Estimates for ideal, clean interfaces

estimated r2SCAN+rVV10 gives V2GaC(0001) [P6_3/mmc]/InF3(0001) [R-3c] (remark: this method failed a lab check: work of separation) a work of separation of 2.43 J/m².
estimated r2SCAN+rVV10 gives Mo3B2(201) [P4/mbm]/NbAs(101) [I4_1md] a work of separation of 3.59 J/m².
estimated r2SCAN+rVV10 predicts that P-3m1 HfSe2(0001) on Pnma YCuS2(100) has a work of separation of 0.27 J/m².
estimated r2SCAN+rVV10 gives AgAlTe2(103) [I-42d]/InGaO3(0001) [P6_3/mmc] a work of separation of 1.3 J/m².
estimated r2SCAN+rVV10 predicts that TbTe(100) [Fm-3m]/Ti3SiC2(0001) [P6_3/mmc] has a work of separation of 2.26 J/m².
estimated r2SCAN+rVV10 predicts that Pm-3n V3Si(110) on Fm-3m LaMg3(111) has a work of separation of 2.79 J/m².
estimated r2SCAN+rVV10 predicts that P6/mmm NdGa2(10-11) on P-3m1 TiTe2(0001) has a work of separation of 0.98 J/m².
estimated r2SCAN+rVV10 gives AuSn4(001) [Ccce]/Ti3Al(0001) [P6_3/mmc] a work of separation of 2.62 J/m².
estimated r2SCAN+rVV10 predicts that Sc(0001) on TiSi2(111) (C49 structure) (remark: this method has passed no lab check, and failed one on pairs that react) has a work of separation of 3.44 J/m².
estimated r2SCAN+rVV10 predicts that TaP(001) [I4_1md]/KCl(100) [Fm-3m] (remark: this method failed a lab check: work of separation) has a work of separation of 0.62 J/m².
estimated r2SCAN+rVV10 gives SrPd2(100) [Fd-3m]/GaP(110) [F-43m] (remark: this method failed a lab check: work of separation) a work of separation of 1.79 J/m².
estimated r2SCAN+rVV10 predicts that AgCoO2(0001) [P6_3/mmc]/ScAlN2(110) [Pmc2_1] [wurtzite (10-10)] has a work of separation of 1.98 J/m².